Surrogate-model predictions

ML-HSE06 predicts that the 1NN complex of interstitial Li with an extra Mn atom between lattice sites in zinc-blende AlAs (F-43m) has a binding energy (positive if they attract) (between neutral defects) of 0.29 eV.
ML-HSE06 predicts that an extra Fe atom between lattice sites and C substituting for Ga side by side in zinc-blende GaAs has a binding energy in the neutral charge state of 0.73 eV.
ML-estimated HSE06 gives the Be_In substitutional defect and the Mn_Zn substitutional defect side by side in crystalline InGaZnO4, with Ga and Zn ordered in rows a binding energy (positive if they attract) (Be_In(-1) + Mn_Zn(+1) → Be_In–Mn_Zn(0)) of 0.52 eV.
ML-HSE06 predicts that C on O's site next to S on O's site in hexagonal La2O3 (P-3m1) has a binding energy of the neutral pair of 1.29 eV.
ML-HSE06 predicts that Ag in place of one Cu atom next to a vacant Cu site in Cu2O (Pn-3m) has a binding energy (positive if they attract) (Ag_Cu(0) + v_Cu(0) → Ag_Cu–v_Cu(0)) of 0.66 eV.
ML-HSE06 gives silver replacing a carbon atom paired with substitutional aluminum on the silicon sublattice in 3C-SiC a binding energy (positive if they attract) (Fermi level at the conduction band's bottom) of -0.64 eV.
ML-estimated HSE06 gives a K atom at an interstitial site beside Br at a S site in tungstenite (WS2) (P63/mmc) an equilibrium binding energy at mid-gap of -0.47 eV.
ML-predicted HSE06 gives an extra, interstitial Si atom beside a S atom occupying a N site in orthorhombic Si2N2O a binding energy of the complex formed via S_N(+1) + Si_i(+2) → S_N–Si_i(+3) of -1.9 eV.
estimated HSE06 gives the 1NN complex of Re on the Zr sublattice with a single Be atom replacing Zr in monoclinic ZrO2 (P21/c) a fixed-charge binding energy for Be_Zr(0) + Re_Zr(+3) → Be_Zr–Re_Zr(+3) of 0.56 eV.
ML-HSE06 gives Al on Ge's site next to interstitial Fe in germanium a binding energy (positive if they attract) (between neutral defects) of 1.03 eV.
surrogate HSE06 predicts that the nearest-neighbour pair of one Be atom in place of a host Ti atom and the Al-on-Ti substitution in anatase TiO2 (I41/amd) has a fixed-charge binding energy (q = -3) of -0.04 eV.
ML-predicted HSE06 predicts that Cl on N's site next to Cu on B's site in cubic BN has a binding energy (positive if they attract) (Cl_N(+2) + Cu_B(0) → Cl_N–Cu_B(+2)) of 1.38 eV.
ML-predicted HSE06 gives C on the O site next to Cd in place of one Hf atom in HfZrO4 (Pc) (an ordered alloy) a binding energy (positive if they attract) (C_O(+2) + Cd_Hf(-2) → C_O–Cd_Hf(0)) of 1.85 eV.
ML-estimated HSE06 gives fluorine on the oxygen site beside substitutional silver on the hafnium sublattice in monoclinic HfO2 (P21/c) a binding energy evaluated at the conduction band's bottom of 1.18 eV.
ML-HSE06 gives substitutional P on the Sn site as a nearest neighbour of substitutional La on the Sn site in α-SnO (P4/nmm) a charge-conserving binding energy for La_Sn(+1) + P_Sn(+1) → La_Sn–P_Sn(+2) of 0.27 eV.
ML-estimated HSE06 predicts that a complex of a Mn_i interstitial and interstitial N in diamond cubic Si (Fd-3m) has a binding energy (positive if they attract) (Mn_i(+1) + N_i(0) → Mn_i–N_i(+1)) of 2.12 eV.
ML-predicted HSE06 predicts that a complex of an interstitial vanadium atom and Ag incorporated on the Cd sublattice in zinc-blende cadmium telluride has a binding energy (positive if they attract) (between neutral defects) of 1.79 eV.
surrogate HSE06 gives Cl on the O sublattice paired with substitutional Ti on the Sc site at nearest-neighbour distance in cubic Sc2O3 (Ia-3) a charge-conserving binding energy for Cl_O(+1) + Ti_Sc(+1) → Cl_O–Ti_Sc(+2) of 0.07 eV.
ML-predicted HSE06 predicts that the Be_Si-O_i complex in quartz (SiO2) (P3221) has a stabilization energy of the pair in Be_Si(-1) + O_i(0) → Be_Si–O_i(-1) of 2.16 eV.
ML-estimated HSE06 gives a complex of Te on the N sublattice and substitutional Zr on the Si site at nearest-neighbour separation in beta-Si3N4 (P63/m) a defect-pair binding energy for Te_N(+1) + Zr_Si(-1) → Te_N–Zr_Si(0) of 1.41 eV.
ML-predicted HSE06 gives a nearest-neighbor pair of a F_i interstitial and Ni substituting for In in cubic In2O3 a stabilization energy of the pair in Ni_In(0) + F_i(0) → Ni_In–F_i(0) of 0.65 eV.
surrogate HSE06 predicts that a complex of S replacing a F atom and Y at a Ca site in cubic CaF2 has a E_B (neutral) of 5.38 eV.
ML-estimated HSE06 gives Mo on Y's site next to P on Y's site in cubic Y2O3 (Ia-3) an energy lowering upon pairing, Mo_Y(-1) + P_Y(-2) → Mo_Y–P_Y(-3) of 1.11 eV.
estimated HSE06 gives Cl on S's site next to interstitial K in 2H-MoS2 (P63/mmc) a complex binding energy, Cl_S(0) + K_i(+1) → Cl_S–K_i(+1) of -0.02 eV.
ML-estimated HSE06 predicts that chlorine replacing an oxygen atom paired with substitutional manganese on the gallium sublattice in β-Ga2O3 has an energy gain upon Cl_O(+1) + Mn_Ga(-1) → Cl_O–Mn_Ga(0) of 0.62 eV.
estimated HSE06 predicts that Be substituting for Ge and S on the Si sublattice on neighbouring sites in zinc-blende SiGe (F-43m) (an ordered alloy) has a binding energy (positive if they attract) (Fermi level at the valence band's top) of 1.78 eV.
ML-estimated HSE06 gives the Hf_Zn-Co_i pair in ZnTe (F-43m) an energy lowering upon pairing, Hf_Zn(+2) + Co_i(+1) → Hf_Zn–Co_i(+3) of -0.58 eV.
ML-estimated HSE06 predicts that the Hf_C-P_C pair in diamond (C) has a binding energy for E_F pinned at the valence band's top of -1.74 eV.
surrogate HSE06 gives a complex of substitutional Ge on the In sublattice and O replacing a P atom in zinc-blende InP a pair binding energy for a Fermi level at the conduction band's bottom of 0.91 eV.
ML-estimated HSE06 gives the F_O-La_Mg pair in MgO (Fm-3m) a binding energy (attraction positive) for F_O(+1) + La_Mg(+1) + 2 e⁻ → F_O–La_Mg(0) of 0.65 eV.
estimated HSE06 predicts that the Sr_Al-Mn_i complex in theta-Al2O3 (C2/m) has a neutral-state association energy of 4.03 eV.
surrogate HSE06 gives the C_B-Ni_i complex in cubic BAs a binding energy (positive if they attract) (C_B(0) + Ni_i(0) → C_B–Ni_i(0)) of 0.33 eV.